Estimates for ideal, clean interfaces

| Formula | Theory | Remark | Ideal work of separation [J m-2] |
|---|---|---|---|
| P4/nmm Ta2Se(001) on R-3 ZnSnF6(11-20) | ML-estimated r2SCAN+rVV10 | this method failed a lab check: work of separation | 0.47 |
| cubic Pb (110)/TiSi₂ (010) [Fddd] stack | ML-estimated r2SCAN+rVV10 | - | 1.47 |